Provenance: each value below was estimated by a machine-learned model emulating the named method, and none was calculated or measured. Some random noise has been added.

System: Al substituting for Si where Ni3Sn4 (relaxed from COD 2106093) meets Si(001) (remark: an idealized interface); functional: ML-predicted r2SCAN; minimum segregation energy (interface minus semiconductor interior, at the most favourable site): about -1.4 eV.
What does ML-predicted r2SCAN give for the segregation energy (best interface site versus semiconductor bulk, negative values favour pile-up) of the S-on-Si substitution at the Sb/Si(001) interface (remark: an idealized interface)? -1.75 eV.
Density functional theory with ML-predicted r2SCAN puts the segregation energy (dopant energy at the best interface site minus that inside the semiconductor) for the H interstitial placed at the W-on-Ge(111) interface (remark: an idealized interface) at about -0.94 eV.
We consider an extra Fe atom between lattice sites at the interface of Si(110) with an overlayer of La (fcc) (remark: an idealized interface), for which the ML-predicted r2SCAN best-site segregation energy (interface minus semiconductor interior) is -2.50 eV.
